Machine-learning estimates

At the ML-r2SCAN meta-GGA level, Os₃Ru₃Pt₂Rh₂W₄ (C2, #5) shows a plasma frequency of 4.1 eV.

According to ML-HSE06 + spin-orbit coupling, the Ge₀.₃₇₅Si₀.₆₂₅/Ge₀.₁₅₆₂₅Si₀.₈₄₃₇₅ heterojunction on a (001) Si₀.₅Ge₀.₅ substrate (remark: this method failed a lab check) has a hole barrier from the first layer into the second of 0.1 eV.

According to ML-HSE06 + spin-orbit coupling, the Si₀.₁₈₇₅Ge₀.₇₈₁₂₅Sn₀.₀₃₁₂₅/Ge₀.₅₉₃₇₅Si₀.₄₀₆₂₅ heterojunction on a (110) GaAs₀.₈₇₅Sb₀.₁₂₅ substrate (remark: this method failed a lab check) has an electron barrier from the first layer into the second of -0.1 eV.

At the ML-r²SCAN+rVV10 level, Ba₆As₂I₃Cl (P4mm, #99) shows a shear modulus of 15 GPa.

According to ML-r2SCAN meta-GGA, PtV₄O₁₂ (C2, #5) has an electronic permittivity of 5.0.

At the ML-r²SCAN+rVV10 with HSE06 band edges level, the ML HfS₂/Rh (111) interface (remark: this method failed a lab check) shows an electron barrier of 0.6 eV.

According to ML-r²SCAN+rVV10, Ca (111) on Ti-terminated 211 MAX-structured Ti₂GaC (0001) (remark: this method failed a lab check) has a work of separation of 2.2 J/m².

At the ML-DD-RSH-CAM level, Cl on O's site in ScBO3 (R-3c) (remark: further charges may be stable) shows a transition level above valence band (+1/0) of 6.9 eV.

According to ML-r2SCAN meta-GGA, NaCa₃Al₂Te₅PbSe (I4₁/a, #88) has an electronic permittivity by r2SCAN of 7.8.

At the ML-r²SCAN+rVV10 level, monolayer arsenene on Au(100) shows a unrelaxed work of separation of 1.0 J/m².

At the ML-r²SCAN+rVV10 with HSE06 band edges level, interstitial Se (Seᵢ) in calcium selenide (CaSe) (Fm-3m, #225) (in the growth that favours it most) (remark: further charges may be stable) shows a formation energy with Fermi level in mid gap of 2.2 eV.

At the ML-r²SCAN with HSE06's shift level, a-TiO₂-Nb₂O₅-GeO₂ (32.3 mol% GeO₂ and 19.8 mol% Nb₂O₅, balance TiO₂) (remark: a learned potential made the glass; this method failed a lab check) shows an estimated Tauc gap of 4.2 eV.

At the ML-r²SCAN+rVV10 with HSE06 band edges level, the Fm-3m Al (110)/Ibam Ba₂ZnAs₂ (010) interface (remark: this method failed a lab check) shows an electron barrier of 0.3 eV.

At the ML-HSE06 + spin-orbit coupling level, Zn0.8125Mg0.1875S0.1875Te0.8125/ZnTe on InP(001) (remark: this method failed a lab check) shows an electron barrier from the first layer into the second of 0.3 eV.

At the ML-r²SCAN+rVV10 level, Pnma GeSe (100)/P4₂/mnm TiO₂ (110) (remark: this method failed a lab check) shows a work of separation of 0.4 J/m².

According to ML-r2SCAN meta-GGA, a-Ta₂O₅-Bi₂O₃ (32 mol% Bi₂O₃, balance Ta₂O₅) (remark: a learned potential made the glass) has a static dielectric constant of 23.

According to ML-r²SCAN+rVV10, amorphous Ge40S39Ta21 (remark: a learned potential made the glass) has a density of 6.0 g/cm³.

According to ML-r²SCAN+rVV10, NiIn₂Te₄ (P1, #1) has a plasma frequency of 0.8 eV.

At the ML-HSE06 hybrid DFT level, CsNaCa2Lu6O12 (C2/m) shows an electronic permittivity of 3.3.

At the ML-r²SCAN+rVV10 level, Hf₈ScVSn₄H₈O₁₄ (R3m, #160) shows a shear modulus of 43 GPa.

According to ML-r2SCAN meta-GGA, the Al₂O₃/largely disordered AlY interface, interfacial oxygen 2 nm⁻² (remark: a learned potential made the glass) has a unrelaxed work of separation of 3.2 J/m².

At the ML-r²SCAN+rVV10 level, amorphous Hf88Si12 oxide (remark: a learned potential made the glass) shows a Young's modulus of 140 GPa.

According to ML-r²SCAN+rVV10, the LaZnNiGeS₆ (011) surface (Ibam, #72) has an ionization potential of 5.9 eV.

According to ML-r2SCAN meta-GGA, Zr4BeRu7C3 (P3m1) has a shear modulus of 111 GPa.

At the ML-RPBE level, the MoRhP (10-10) surface (P-62m, #189) shows an adsorption energy of H by RPBE of -0.7 eV.

At the ML-r²SCAN with HSE06 band edges level, Sr on the Cu site (Sr_Cu) in SrCuTe₂ (P2₁/c, #14) (in the growth that favours it most) (remark: further charges may be stable) shows a formation energy with Fermi level in mid gap of 2.2 eV.

At the ML-r²SCAN+rVV10 level, Hf₆MgZrBN₇ (P-6m2, #187) shows a bulk modulus of 250 GPa.

At the ML-r²SCAN+rVV10 level, amorphous Si51N28Ca21 oxide (remark: a learned potential made the glass) shows a Young's modulus of 61 GPa.

At the ML-r2SCAN meta-GGA level, a-Si₀.₆₇Mg₀.₃₃O₁.₃₉N₀.₁₉ (remark: a learned potential made the glass) shows a formation energy of -2.7 eV/atom.

According to ML-HSE06 hybrid DFT, calcium hydride iodide (CaHI) (P4/nmm, #129) has an electronic permittivity of 4.2.

According to ML-r²SCAN+rVV10, a-Si₀.₀₇B₀.₁₉C₀.₆₅N₀.₀₉ (mass density 2.987 g cm⁻³) (remark: a learned potential made the glass) has a Young's modulus of 470 GPa.

At the ML-r2SCAN meta-GGA level, a-Se₄₉Hf₂₈Te₂₃ (remark: a learned potential made the glass) shows a static dielectric constant of 20.